Estimated by a model fitted to DFT

When Pt₂Si(100) on BaMg₂As₂(0001) is calculated with surrogate r2SCAN+rVV10 (remark: this method failed a lab check: work of separation), the work of separation W_sep is 1.7 J/m².
When FeNi(101) on TcP₃(100) is calculated with surrogate r2SCAN+rVV10 (remark: this method failed a lab check: work of separation), the work of separation W_sep is 3.1 J/m².
When SrTl(110) on Ti₃AlC(100) is calculated with surrogate r2SCAN+rVV10, the work of separation W_sep is 1.8 J/m².
When Al(001) on ScPO4(100) (zircon structure) is calculated with surrogate r2SCAN+rVV10 (remark: this method failed a lab check: a work of adhesion's change between two substrates), the work of separation W_sep is 0.6 J/m².
When MoGe₂(001) on ZnSe(110) is calculated with surrogate r2SCAN+rVV10 (remark: this method failed a lab check: work of separation), the work of separation W_sep is 1 J/m².
We ran surrogate r2SCAN+rVV10 on Pbcn FeAl3Si2(001) on F-43m InAs(100) (remark: this method failed a lab check: work of separation) and found that its work of separation W_sep is 2.1 J/m².
We ran surrogate r2SCAN+rVV10 on Mo(110) on Cu₃TaSe₄(110) (remark: this method failed a lab check: work of separation) and found that its work of separation W_sep is 1.7 J/m².
When AgMg(110) in contact with Al₂SiO₅(001) (andalusite type) is calculated with surrogate r2SCAN+rVV10 (remark: this method failed a lab check: a work of adhesion's change between two substrates), the work of separation W_sep is 1.1 J/m².
When K(110) on HoRh(110) is calculated with surrogate r2SCAN+rVV10, the work of separation W_sep is 0.8 J/m².
When Fe₂B(001) on NbSe₃(001) is calculated with surrogate r2SCAN+rVV10, the work of separation W_sep is 2.2 J/m².
When P4/mmm FePt(001) on P21/c Pd7Se2(001) is calculated with surrogate r2SCAN+rVV10, the work of separation W_sep is 3.7 J/m².
We ran surrogate r2SCAN+rVV10 on BaNb₇O₉(001) on BaAg₅(0001) and found that its work of separation W_sep is 1.2 J/m².